interface of Al0.625In0.375P with Ga0.375In0.625As (substrate: GaP(001)) | ML-HSE06 with spin–orbit coupling (remark: this method failed a lab check) | band offset VBM(In0.375Al0.625P) − VBM(In0.625Ga0.375As): -1.10 eV
interface of Zn0.25Mg0.75S0.1875Se0.8125 with GaP0.1875As0.8125 (substrate: GaAs(001)) | ML-HSE06 with spin–orbit coupling (remark: this method failed a lab check) | band offset VBM(Zn0.25Mg0.75S0.1875Se0.8125) − VBM(GaAs0.8125P0.1875): -1.57 eV
interface of AlAs with Mg0.9375Zn0.0625Se (substrate: InP(001)) | ML-HSE06 with spin–orbit coupling (remark: this method failed a lab check) | band offset VBM(AlAs) − VBM(Zn0.0625Mg0.9375Se): 1.51 eV
interface of Ga0.4375Al0.5625As with AlP0.0625As0.9375 (substrate: GaAs(001)) | ML-HSE06 with spin–orbit coupling (remark: this method failed a lab check) | band offset VBM(Al0.5625Ga0.4375As) − VBM(AlAs0.9375P0.0625): 0.29 eV
In0.25Ga0.75N/Al0.75Ga0.25N on In0.1875Ga0.8125N(0001) | ML-HSE06 with spin–orbit coupling (remark: this method failed a lab check) | band offset VBM(In0.25Ga0.75N) − VBM(Al0.75Ga0.25N): 0.45 eV
interface of MgTe0.125Se0.875 with In0.1875Al0.8125As0.4375Sb0.5625 (substrate: InAs(110)) | ML-HSE06 with spin–orbit coupling (remark: this method failed a lab check) | band offset VBM(MgSe0.875Te0.125) − VBM(In0.1875Al0.8125As0.4375Sb0.5625): -1.72 eV
interface of Ga0.0625In0.9375As with In0.9375Al0.0625As0.4375P0.5625 (substrate: InP(001)) | ML-HSE06 with spin–orbit coupling (remark: this method failed a lab check) | band offset VBM(In0.9375Ga0.0625As) − VBM(In0.9375Al0.0625As0.4375P0.5625): 0.35 eV
GaAs/In0.1875Al0.8125P on AlP(110) | ML-HSE06 with spin–orbit coupling (remark: this method failed a lab check) | band offset VBM(GaAs) − VBM(In0.1875Al0.8125P): 1.13 eV
interface of AlP0.5As0.5 with Al0.5Ga0.5As0.5Sb0.5 (substrate: InP(001)) | ML-HSE06 with spin–orbit coupling (remark: this method failed a lab check) | band offset VBM(AlAs0.5P0.5) − VBM(Al0.5Ga0.5As0.5Sb0.5): -0.69 eV
Al0.5Ga0.5As0.125P0.875/Zn0.125Cd0.5Mg0.375S on GaAs(001) | ML-HSE06 with spin–orbit coupling (remark: this method failed a lab check) | band offset VBM(Al0.5Ga0.5As0.125P0.875) − VBM(Zn0.125Cd0.5Mg0.375S): 1.34 eV
GaAs0.625P0.375/In0.25Ga0.75As on In0.25Al0.75As(001) | ML-HSE06 with spin–orbit coupling (remark: this method failed a lab check) | band offset VBM(GaAs0.625P0.375) − VBM(In0.25Ga0.75As): -0.02 eV
interface of Ge0.9375Sn0.0625 with Ga0.625Al0.375Sb (substrate: GaAs(001)) | ML-HSE06 with spin–orbit coupling (remark: this method failed a lab check) | band offset VBM(Sn0.0625Ge0.9375) − VBM(Al0.375Ga0.625Sb): -0.27 eV